Al2In5(021) surface (Ibam) / ML-r²SCAN / surface energy: 0.5 J/m^2
LaScO3/NaSbO3 heterojunction, (001) orientation, at the in-plane lattice constant of YScO3 / an ML model of a dielectric-dependent hybrid+SOC (remark: this method failed a lab check) / valence band offset (LaScO3 relative to NaSbO3): 0.7 eV
La2O5Zr (Pnma) / ML-HSE / static k value: 23
Mg3O9Tm4 (R3) / ML-r2SCAN and HSE06 / static k value: 13
Cu2GaInSe4(120) surface (Pmn21) / ML-r²SCAN / surface energy: 0.3 J/m^2
Sc5NbCu4 (P4/m), (100) surface / ML-r²SCAN / workfunction: 3.4 eV
melt-quenched amorphous 41.1La2O3·20.2Al2O3·38.7SiO2 / ML-r²SCAN (remark: a learned potential made the glass) / formation energy: -3.4 eV atom⁻¹
Au3Co4Ni2Y3 (P-1) / ML-r²SCAN / estimated band gap: 0.0 eV
Mn2Rh4SbSn (R-3m) / ML-r²SCAN / unscreened plasma frequency: 4.4 eV
double perovskite CaO6Sr2W (P21/c), Al-for-Sr substitution (Al_Sr) / ML-DD-RSH-CAM (remark: further charges may be stable) / (0/-) defect level above the top of the valence band: 5.6 eV
Ni4PSc(110) surface (Cmmm) / ML-RPBE / adsorption energy of atomic carbon at the GGA-RPBE level: 1.7 eV
CCu2Te3 (P1) / ML-r2SCAN+rVV10 / formation energy from the elements: 0.1 eV atom⁻¹